Surrogate-model predictions

α-BiNbO4 (010) on tetragonal AgGaS2 (103) by surrogate r²SCAN+rVV10 => work of separation per unit area 0.35 J/m2
tetragonal CaHCl (001) on cubic Cu3NbSe4 (110) by surrogate r²SCAN+rVV10 => work of separation per unit area 0.34 J/m2